Machine-learning estimates, not calculations

compound	functional	remark	interface separation energy [J/m2]
Bi3Se4 (0001) [R-3m]/silicon nitride (0001) [P6_3/m] junction	surrogate r2SCAN+rVV10	this method failed a lab check: work of separation	1.01